amorphous Ge24Te68Se8 by ML-r²SCAN with HSE06's shift (remark: a learned potential made the glass; this method failed a lab check) → estimated Tauc bandgap Eg 0.65 eV
CaMg3ZrN4 (Cm) by ML-r²SCAN (remark: without LO-TO splitting) → highest Γ-point phonon frequency 711 cm⁻¹
Ir₆Al₂B (Fm-3m, cubic) by ML-HSE → estimated band gap 0.00 eV
MnCo5Al6 (Cmmm) by ML-r²SCAN → estimated band gap 0.00 eV